ML estimates for known or invented materials:

At the ML-r²SCAN level, the (310) surface of Ce4ThO10 (I4/m) shows a surface energy per unit area of 0.96 J/m^2. At the ML-r2SCAN+U level, MgMn6NiCO12 (Pc) shows an electron effective mass of 3.3 m_e.